GaSb(001) covered by PtSi
functional: ML-r2SCAN
interface energy: 0.5 J/m²

AlGaN2(000-1) covered by ErGa3
functional: ML-r2SCAN
interface energy: 0.8 J/m²

CdSe(0001) covered by WIr3
functional: ML-r2SCAN
interface energy: 1.7 J/m²

Pt3Sn on SiGe(110)
functional: ML-r2SCAN
interface energy: -0.9 J/m²

Ge(110) covered by Cr3Ga
functional: ML-r2SCAN
interface energy: 1.5 J/m²

3C-SiC(001) covered by YB12
functional: ML-r2SCAN
interface energy: 2.1 J/m²

NiSi2 on ZnTe(001)
functional: ML-r2SCAN
interface energy: 1.0 J/m²

SiGe(001) covered by Hf3Si2
functional: ML-r2SCAN
interface energy: 1.0 J/m²